Task: estimate the ML-r2SCAN+U result for Cu3Mn2SbO6 in C2/m.
Answer: hole mass 4.4 m₀